Source of all values: a machine-learned model estimating the named method's output, not calculations or measurements. Some random noise has been added.

For the nearest-neighbour configuration of an empty Mo lattice site and interstitial Ti in bulk 2H-MoS2, the estimated HSE06 pair stabilization energy (energy saved by combining two neutral defects into a neutral complex) is 6.11 eV.
Next is the 1NN complex of Zr at an interstitial site with Hf on the Si sublattice in Si, where estimated HSE06 puts the neutral binding energy (referenced to the two isolated neutral defects, positive if pairing is favoured) at about 1.2 eV.
Applied to P substituting for Ge in the interfacial region of Ru/Ge(001) (remark: an idealized interface), estimated r2SCAN gives the segregation energy per atom (most stable interface position minus a position inside the semiconductor) as -1.69 eV.
Note on a complex of the Li interstitial and the Co interstitial at nearest-neighbour separation in orthorhombic Si2N2O (remark: all defects neutral): binding energy with estimated HSE06 is 1.6 eV.
We report the estimated r2SCAN+rVV10 relaxed film-substrate work of separation for Al3Sc(111) on IrO2(100) (rutile structure) with 3/4 ML of F where the two meet (remark: this method has passed no lab check, and failed one on pairs that react) as about 5.44 J/m².
Property: relaxed separation energy per unit area; system: CuPd(110) on delafossite-type PtCoO2(11-20) with 5.2 Cl atoms per square nanometre where the two meet (remark: this method has passed no lab check, and failed one on pairs that react); estimated r2SCAN+rVV10 value: 1.3 J/m2.
